Estimates, from a fitted model

Each compound, then its ML-estimated bulk modulus [GPa]
Co<sub>1.1</sub>Ni<sub>1.9</sub>V<sub>2</sub>O<sub>8</sub> = 120
Ga5GeLa6 = 57
Sr3WNb0.85Ta0.15O8.5 = 100
Ca<sub>0.931</sub>Mg<sub>2.061</sub>Pb<sub>0.0079</sub>Ga<sub>0.0001</sub> = 32
Fe<sub>0.8</sub>Ge<sub>0.2</sub> (No. 225) = 140
Tm<sub>3</sub>Te<sub>4</sub> (No. 114) = 48
Zr<sub>2</sub>Ge = 130
RbAlSi<sub>0.98</sub>Ge<sub>0.02</sub>O<sub>4</sub> (No. 33) = 50